Estimates, from a fitted model

Each compound, then its ML-estimated band gap [electron volts]
Fe₀.₉₅As₀.₀₅Se₂, 0.91
K₀.₄Li₀.₆SbS₃, 2.02
BaZn₀.₂Ni₀.₈SO, 1.21
CdBi₀.₉₄In₀.₀₆BrO₂, 2.84
Zn₀.₅Mg₂.₅Sb₂ (zinc magnesium antimonide) (P3̄m1, No. 164), 0.66
Ba₂LaTaS₆ (barium lanthanum tantalum sulfide), 1.72
Cs₂Mn₂.₉₇Zn₀.₀₃Te₄ (cesium manganese zinc telluride), 2.00
Cs₂SnBr₀.₆Cl₅.₄, 4.16
Tl2Cd3Te4, 1.30
bismuth pyrostannate, 2.85
K5SiSb3, 1.17
Ir₃Tb₂SO₈, 1.73
Pr₂RbAg₃S₅ (praseodymium rubidium silver sulfide), 2.15
C₃Ga₂O, 3.04
P₁.₈V₁.₂BiPb₃O₁₂, 2.77
CsSn₀.₀₅Ge₀.₉₅Br₃, 2.37
Cs₀.₇₄Rb₀.₂₆SnI₃ (cesium rubidium tin iodide), 1.35
GaAs0.91Bi0.09, 0.87
Sn₀.₉₅Hf₀.₀₅O₂ (tin hafnium oxide), 3.99
ZnGdSbO, 1.04
Cs4MnRe4Te11, 0.39
Cs₂Cd₀.₀₃Zn₀.₉₇Sn₃Se₈, 2.07
K2Zn3Te8Ga4Se2, 1.76
V₂Mg₂S₇ (vanadium magnesium sulfide), 1.29
Bi₀.₁₃Sb₁.₈₇O₃ (R3̄m, No. 166), 3.07
AlNb(TeO4)2, 3.63
EuMn₂N₂ (europium manganese nitride), 0.75
Ag₂SrGeSe₄, 1.38
AuI₀.₉Br₀.₁, 2.22
KTa₃Pd₂O₁₀ (potassium tantalum palladium oxide), 1.97
In₀.₆Ga₀.₄CuS₂ (indium gallium copper sulfide), 1.81
InGe₆Te₁₀, 0.77